{"formula": "Ni₆Cu₅Fe₃Y₃Ge₁₄", "sg": "#156", "xc": "ML-r2SCAN meta-GGA", "imaginary dielectric function ε2 (interband only) at 0.75 eV": 48}
{"formula": "Al₄RhYLaSi₂", "sg": "#38", "xc": "ML-r2SCAN meta-GGA", "lowest free-carrier plasma energy [eV]": 2.5}